# Properties predicted by machine learning for materials that may not exist

Cs₂CuF₅ [P4/mmm]
functional: ML-DFT-r2SCAN
cohesive energy: 3.64 eV/atom

Ca3La8Ni6Ag3Pt4 [R-3m]
functional: ML-DFT-r2SCAN
resistivity times mean free path: 28.8 ×10⁻¹⁶ Ω m²

ordered TiGe₀.₅Si₁.₅ [C222₁]
functional: ML-DFT-r2SCAN
cohesive energy: 4.99 eV/atom

Mg₅HfN₄ [C2/m]
functional: ML-DFT-r2SCAN
net magnetic moment: 0.000 μB per atom